# Predictions of a model fitted to DFT (not simulated directly)

| Formula | Method | Energy per unit interface area [J/m^2] |
|---|---|---|
| ScNiSi on AlGaAs2 (110) | ML-DFT-r2SCAN | 0.5 |